Estimates, from a fitted model

# ML-estimated formation energy [eV atom⁻¹]
Fe1 Ge1 W1 = -0.08
Pmmm Ba2Gd2Fe4O11 = -2.62
H1 Ru1 = 0.05
Eu4 Ge3 S10 = -1.46
S1 Sb2 W1 = -0.26
Cu1 O2 W1 = -1.31
Eu2GeF10 = -3.58
Al4 F18 Mn3 = -3.55